Machine-learning estimates, not calculations

When TiRu(111) on silver thioarsenate (010) is calculated with estimated r2SCAN+rVV10 (remark: this method failed a lab check: work of separation), the work of separation is 3 J m⁻². When Y3TaO7(010) on gallium phosphide (100) is calculated with estimated r2SCAN+rVV10, the work of separation is 1 J m⁻². We ran estimated r2SCAN+rVV10 on barium stannate (110) on potassium lanthanum sulfide (10-14) and found that its work of separation is 0.9 J m⁻². We ran estimated r2SCAN+rVV10 on diyttrium carbide (0001) on scandium chloride (0001) (remark: this method failed a lab check: work of separation) and found that its work of separation is 1.3 J m⁻². We ran estimated r2SCAN+rVV10 on I4/mmm ZrH2(101) on F-43m GaAs(100) (remark: this method failed a lab check: work of separation) and found that its work of separation is 1.4 J m⁻². When ScPdSb(110) on hexagonal gallium nitride (11-20) is calculated with estimated r2SCAN+rVV10, the work of separation is 1.8 J m⁻². When PrHg(111) on RbSmO2(0001) is calculated with estimated r2SCAN+rVV10 (remark: this method failed a lab check: work of separation), the work of separation is 0.4 J m⁻². When Fm-3m InTe(100) on F-43m BN(110) is calculated with estimated r2SCAN+rVV10 (remark: this method failed a lab check: work of separation), the work of separation is 0.3 J m⁻². When a chromium(110) coating on Nb-terminated aluminium diboride-structured niobium diboride (0001) is calculated with estimated r2SCAN+rVV10 (remark: this method has passed no lab check, and failed one on pairs that react), the work of separation is 4.8 J m⁻². When magnesium metavanadate (001) on ceria(111) is calculated with estimated r2SCAN+rVV10, the work of separation is 0.7 J m⁻². When copper aluminum disulfide (110) on Sr3BiN(110) is calculated with estimated r2SCAN+rVV10, the work of separation is 1.1 J m⁻². When barium zirconate (110) on AgLaOS(102) is calculated with estimated r2SCAN+rVV10, the work of separation is 1 J m⁻². We ran estimated r2SCAN+rVV10 on Ti2AlN(0001) on magnesium cyanamide (01-12) (remark: this method failed a lab check: work of separation) and found that its work of separation is 1.4 J m⁻². We ran estimated r2SCAN+rVV10 on Pd2B(101) on Zr3AlN(001) and found that its work of separation is 3.6 J m⁻². We ran estimated r2SCAN+rVV10 on Y2BiO2(001) on aluminum(111) and found that its work of separation is 2.1 J m⁻². We ran estimated r2SCAN+rVV10 on FeAl3Si2(001) on SrHg(100) and found that its work of separation is 2.1 J m⁻². We ran estimated r2SCAN+rVV10 on Co2FeAl(100) on Ca4As2O(001) (remark: this method failed a lab check: work of separation) and found that its work of separation is 1.6 J m⁻². We ran estimated r2SCAN+rVV10 on V3Ge(110) on HoRh(110) and found that its work of separation is 3.9 J m⁻². We ran estimated r2SCAN+rVV10 on VTc(111) on Cu3Sn(001) and found that its work of separation is 3.7 J m⁻². We ran estimated r2SCAN+rVV10 on P63/mmc TiSe(10-10) on I41/amd ScVO4(101) (remark: this method failed a lab check: work of separation) and found that its work of separation is 0.6 J m⁻². When Hf5Te4(110) on magnesium orthosilicate (100) is calculated with estimated r2SCAN+rVV10 (remark: this method failed a lab check: work of separation), the work of separation is 0.7 J m⁻². When Pm-3m PbTiO3(100) on Pm-3m KZnF3(110) is calculated with estimated r2SCAN+rVV10, the work of separation is 1.2 J m⁻². When Fm-3m K2SiF6(110) on Pnma Bi2S3(100) is calculated with estimated r2SCAN+rVV10, the work of separation is 0.2 J m⁻². When lead(100) on Gd2BiO2(001) is calculated with estimated r2SCAN+rVV10, the work of separation is 1.5 J m⁻².